A fitted model's guesses for possibly hypothetical materials

tetragonal Mg4As2O in I4/mmm, tetragonal by ML-DFT-r2SCAN => integrated IR intensity (strongest peak) 1466 km/mol